| crystal | symmetry | method | remark | result |
|---|---|---|---|---|
| PtSb | P6_3/mmc | ML-r²SCAN | - | bulk resistivity at room temperature 17.1 μΩ·cm |
| amorphous Hf80Zr10Y10 oxide | - | ML-r²SCAN+rVV10 | a learned potential made the glass | elastic modulus 146 GPa |